Ta<sub>3</sub>CuO<sub>2</sub>(103) surface (Fddd) | ML-DFT (r2SCAN) | surface energy 1.67 J/m²
Cs<sub>2</sub>Li<sub>3</sub>Lu<sub>9</sub>Ge<sub>2</sub>O<sub>20</sub>(100) surface (Pmm2) | ML-DFT (r2SCAN) | surface energy 0.67 J/m²